Crystal  Symmetry  Method  Effective mass of a hole (m*h) [m0]
Cs2KTaTe4  I-42m  ML-r2SCAN+rVV10  1.05